{"compound": "orthorhombic CsCuMgS₂", "space_group": "No. 67", "method": "ML-r2SCAN and r2SCAN+rVV10", "reflectance below the gap": 0.120}